TiTa2W2Mo4 (C2/m); ML-DFT-r2SCAN; imaginary dielectric function ε2 (interband only) at 1.25 eV: 35.3
monoclinic CdV2O6 (C2/m); ML-r²SCAN and HSE06; sub-gap reflectivity R: 0.138
AgCo2PS4 (I-42m); ML-DFT-r2SCAN; vibrational Helmholtz energy A_vib at 100 K: 39.8 meV/atom
tetragonal SrRhSi3 (I4mm); ML-DFT-r2SCAN; volume-normalized absorption cross section of a small nanosphere in water (400–700 nm): 20.6 μm²/μm³
rhombohedral ScTl3SbAs3O12 (R-3); ML-r²SCAN+rVV10; energy of zero-point lattice vibrations: 61.9 meV/atom
In3Ga5O12 (Ia-3d); ML-DFT-r2SCAN; phonon cutoff frequency: 771 1/cm
tetragonal BaPd12Rh3 (P4/mmm); ML-DFT-r2SCAN; maximum plasma frequency: 3.87 eV
tetragonal Hf2Sb3Te (P4mm), neutral antimony-site vacancy (VSb), Sb-rich limit; ML-r²SCAN+rVV10; change in total magnetization: -0.01 Bohr magnetons
Ga4BiH3S3O12 (Pmn21); ML-r²SCAN+rVV10; vibrational Helmholtz energy A_vib at 100 K: 99.1 meV/atom
cubic La2Si2O7 (Fd-3m); ML-DFT-r2SCAN; valence band DOS mass: 5.6 mₑ
monoclinic Cd3TeS2 (Cc); ML-r²SCAN+rVV10 and r²SCAN; largest shear piezoelectric modulus d: 9.9 pC/N
Sc3Mn2Ga14Pd2 (Immm); ML-DFT-r2SCAN; imaginary dielectric function ε2 (interband only) at 1 eV: 42.0
hexagonal NaAuSe2 (P-6m2); ML-r²SCAN with spin–orbit coupling; SOC-induced conduction-band spin splitting: 4.5 meV
orthorhombic C12H23N2As (Cmc21); ML-r²SCAN+rVV10; me* along c: 2.66 mₑ
monoclinic TiMn2P2O8 (C2); ML-r²SCAN+U; vibrational Helmholtz energy A_vib at 100 K: 82.6 meV/atom
orthorhombic Sc2ReB6 (Pbam); ML-DFT-r2SCAN; max. atomic moment: 0.182 Bohr magnetons